These calculated values have been blurred a little, so none is exact

[approximate HSE06] monoclinic HfO2, Si occupying one Hf site next to Al on the Hf sublattice: transition level above valence band (0/-1) = 1.16 eV
[approximate HSE06] corundum (Al2O3), C occupying one Al site with Mg occupying one Al site as its nearest neighbour: 0/-1 level, VBM-referenced = 4.84 eV